Neural-network predictions for real and hypothetical materials (not first-principles results)

1. Bi2InSbO6 (C2/c): ML-r2SCAN+U, averaged at 300 K mean hole mass 2.53 mₑ